Estimated by a model fitted to DFT

WS₂ (0001) [P6₃/mmc] on top of RuTe₂ (111) [Pa3̄] was studied in ML-predicted r2SCAN+rVV10, where its work of separation (WoS) equals 0.27 J m⁻².